Calculated results with some random noise added

- WC-type TaN, Au_Ta + V_Ta complex: approximate r2SCAN kinetic barrier to long-range diffusion (within the (0 0 1) plane) 2.79 eV
- α-quartz SiO2, diffusing Fe interstitials in the +2 charge state, unpaired electrons: 4: approximate HSE06 rate-limiting migration barrier (along [0 0 1]) 0.41 eV